Predictions of a model fitted to DFT (not calculations):

Sc<sub>30</sub>Al<sub>3</sub>CoN<sub>38</sub> (P31m, No. 157)
functional: ML-HSE06 with spin-orbit coupling where it matters, averaged at 300 K, over all directions
average effective mass of holes with the HSE06 hybrid functional: 2.24 m_e

GaN/a-GaSmO<sub>3</sub> interface
functional: ML-r2SCAN with hybrid band edges
remark: a learned potential made the glass; this method failed a lab check; 4f levels left out
electron barrier from GaN into GaSmO<sub>3</sub>: 1.03 eV

RhXeF7 (P21/c)
functional: ML-r2SCAN+rVV10
formation enthalpy: -1.29 eV atom⁻¹

ZrSn2Po7Mo2O26 (I-4m2)
functional: ML-r2SCAN
static ε<sub>r</sub>: 43.7

FeAl2Se4 (I-4), (001) surface, from the bulk band edges
functional: ML-HSE06
ionization potential (IP): 7.14 eV

YNiO<sub>2</sub> (R-3m, No. 166), vacancy-mediated Ni self-diffusion, ion charge: 1, path: the easiest
functional: ML-r2SCAN on a learned potential's paths
migration barrier E<sub>m</sub>: 1.49 eV

Bi<sub>2</sub>OSe<sub>2</sub> (P4/nmm, No. 129), oxygen–selenium anti-site defect pair, charge: 0
functional: ML-r2SCAN+rVV10
energy required to interchange two atoms on nearby lattice sites: 2.26 eV

monolayer MoS<sub>2</sub>/AuIn<sub>2</sub>(111)
functional: ML-r2SCAN+rVV10 with HSE06 band edges
remark: this method failed a lab check
n-type Schottky barrier height: 0.42 eV

La<sub>2</sub>Y<sub>14</sub>Ga<sub>29</sub>Cu<sub>24</sub>Sn<sub>7</sub> (P1, No. 1)
functional: ML-r2SCAN
G: 55 GPa

Cu(111) in contact with ZrO<sub>2</sub>(210) (polar orthorhombic hafnia structure)
functional: ML-r2SCAN+rVV10 with HSE06 band edges
n-type Schottky barrier height: 2.12 eV

Ca<sub>2</sub>HfO<sub>4</sub>(11-20) surface (P-62m, No. 189)
functional: ML-r2SCAN+U
surface energy: 1.00 J/m^2

Sc in Cu at 500 K
functional: ML-r2SCAN
free energy of grain boundary segregation: -0.84 eV